PdRh2Sn [Fm-3m], migration of the tin interstitial, path: the easiest by ML-r2SCAN on a learned potential's paths → diffusion barrier 0.69 eV
O7Si2Sr3 [I4/mmm], migration of the strontium interstitial, ion charge: 2, path: the easiest by ML-r2SCAN on a learned potential's paths → diffusion barrier 1.43 eV
Ba4Br6O [P63mc], migration of the barium interstitial, ion charge: 2, path: the easiest by ML-HSE06 on a learned potential's paths → diffusion barrier 0.94 eV
AgS8Y5 [I-4], yttrium vacancy migration, ion charge: 1, path: the easiest by ML-HSE06 on a learned potential's paths → diffusion barrier 1.25 eV
AuLiO2 [R-3m], lithium vacancy migration, ion charge: 1, path: the easiest by ML-r2SCAN on a learned potential's paths → diffusion barrier 0.68 eV
MnO4Zn2 [I41/acd], migration of the zinc interstitial, ion charge: 2, path: the easiest by ML-HSE06 on a learned potential's paths → diffusion barrier 0.32 eV
Ca2FeTaO6 [P21/c], Ca migration by the vacancy mechanism, charge: 2, path: the easiest by ML-r2SCAN+U on a learned potential's paths → diffusion barrier 3.00 eV
AlW2 [I4/mcm], tungsten vacancy migration, path: the easiest by ML-r2SCAN on a learned potential's paths → diffusion barrier 2.45 eV
AlIrOs6Sc3 [Fd-3m], aluminum vacancy migration, path: the easiest by ML-r2SCAN on a learned potential's paths → diffusion barrier 2.38 eV
Na2O6SbTa [R3], sodium vacancy migration, ion charge: 1, path: the easiest by ML-HSE06 on a learned potential's paths → diffusion barrier 1.01 eV
PtRu3O8 [Immm], O migration by the vacancy mechanism, path: the easiest by ML-r2SCAN on a learned potential's paths → diffusion barrier 1.95 eV
LiLu3Br8 [R-3m], Li migration by the interstitial mechanism, path: the easiest by ML-r2SCAN+rVV10 on a learned potential's paths → diffusion barrier 0.41 eV
BNbNi2O6 [Pnma], boron vacancy migration, ion charge: 3, path: the easiest by ML-HSE06 on a learned potential's paths → diffusion barrier 2.38 eV
BiNbS4 [I41/amd], migration of the sulfur interstitial, path: the easiest by ML-HSE06 on a learned potential's paths → diffusion barrier 0.61 eV
CdCu2S2SiTe2 [C2], copper vacancy migration, ion charge: 1, path: the easiest by ML-HSE06 on a learned potential's paths → diffusion barrier 0.73 eV
GdAsO4 [I41/amd], O migration by the vacancy mechanism, charge: 1, path: the easiest by ML-r2SCAN on a learned potential's paths → diffusion barrier 0.73 eV
Ho3NbO7 [Cmcm], Ho migration by the vacancy mechanism, charge: 3, path: the easiest by ML-HSE06 on a learned potential's paths → diffusion barrier 2.16 eV
C12H20OS4 [P-1], hydrogen vacancy migration, ion charge: 3, path: the easiest by ML-r2SCAN on a learned potential's paths → diffusion barrier 0.61 eV
AcGeIrO6 [P-31c], actinium vacancy migration, ion charge: 3, path: the easiest by ML-r2SCAN+U on a learned potential's paths → diffusion barrier 2.49 eV
P5Sc5Zr [C2/m], phosphorus vacancy migration, path: the easiest by ML-r2SCAN on a learned potential's paths → diffusion barrier 2.85 eV
CuSn2Sr [Cmcm], strontium vacancy migration, path: the easiest by ML-r2SCAN on a learned potential's paths → diffusion barrier 1.59 eV
Ba2CeGe2O12VW [P4/m], tungsten vacancy migration, ion charge: 2, path: the easiest by ML-r2SCAN+U on a learned potential's paths → diffusion barrier 3.85 eV
CdNZr2 [P63/mmc], nitrogen vacancy migration, path: the easiest by ML-r2SCAN on a learned potential's paths → diffusion barrier 2.90 eV
As4Cu3P5Se8 [P6/mmm], selenium vacancy migration, path: the easiest by ML-r2SCAN+rVV10 on a learned potential's paths → diffusion barrier 1.04 eV